Surrogate-model predictions

crystal & space group & case & method & remark & result \\
\hline
4H-SiC & P63mc & S on the C sublattice and Cr occupying one Si site on neighbouring sites & ML-estimated HSE06 & shallow levels aren't counted & +1/0 charge-state transition energy above the VBM 2.58 eV \\
wurtzite GaN & - & Mo on Ga moving with a neighbouring V_Ga carrying total charge -2 & ML-estimated HSE06 & - & energy barrier for diffusion (excluding formation) 2.81 eV \\
bixbyite Sc2O3 & - & Al on Sc's site next to Be on Sc's site & ML-HSE06 & shallow levels aren't counted & +2/+1 charge-state transition energy above the VBM 0.56 eV \\
β-Si3N4 & - & extra, interstitial manganese atom beside a hydrogen atom at an interstitial site & estimated HSE06 & shallow levels aren't counted & ε(+2/+1) above the valence band maximum 1.71 eV \\
zinc-blende GaP & - & nearest-neighbor pair of S substituting for P and Nb in place of one Ga atom & ML-estimated HSE06 & - & binding energy (positive if they attract) (Nb_Ga(+1) + S_P(+1) → Nb_Ga–S_P(+2)) -0.23 eV \\
zinc-blende SiGe & F-43m & N on the Si sublattice in the first coordination shell of an empty Ge lattice site, an ordered alloy & estimated HSE06 & - & binding energy for all-neutral constituents 1.68 eV \\
cubic GaAs & - & Y_Ga-V_Ga complex & ML-HSE06 & - & charge-conserving binding energy for Y_Ga(0) + v_Ga(-2) → Y_Ga–v_Ga(-2) 0.34 eV \\
h-BN & P63/mmc & complex of interstitial Ni and substitutional Cu on the B site at nearest-neighbour separation & ML-estimated HSE06 & - & association energy for Cu_B(-2) + Ni_i(0) → Cu_B–Ni_i(-2) 1.25 eV \\
C & Fd-3m & N_C-Sb_C complex & surrogate HSE06 & shallow levels aren't counted & CBM-referenced depth of ε(+1/0) 2.43 eV \\
monoclinic HfO2 & P21/c & Mn on Hf's site next to interstitial Cu & ML-predicted HSE06 & shallow levels aren't counted & +1/0 level relative to the VBM 2.13 eV \\
zinc-blende ZnSe & F-43m & 1NN complex of one Ti atom in place of a host Zn atom with Ti at a site normally held by Zn & surrogate HSE06 & shallow levels aren't counted & transition level above valence band (+3/+2) 0.49 eV \\
hafnon, HfSiO4 & - & C-on-O substitution in the first coordination shell of Be substituting for Hf & estimated HSE06 & - & binding energy associated with Be_Hf(-2) + C_O(-2) → Be_Hf–C_O(-4) -1.35 eV \\
rutile GeO2 & P42/mnm & F_O substitution beside copper on the germanium site & estimated HSE06 & shallow levels aren't counted & +1/0 level, VBM-referenced 0.45 eV \\
bulk 2H-WSe2 & - & nearest-neighbour configuration of an extra Se atom between lattice sites and Si substituting for W & ML-predicted HSE06 & shallow levels aren't counted & transition level above valence band (-1/-2) 0.79 eV \\
La2O3 & P-3m1 & vacancy-mediated arsenic diffusion, hexagonal, on O's site, paired with a vacancy of O, charge -1 & surrogate r2SCAN & - & diffusion barrier 2.84 eV \\
LaAlO3 & R-3c & -1 state of diffusing Br interstitials, rhombohedral & estimated HSE06 & - & hopping barrier for long-range diffusion 1.17 eV \\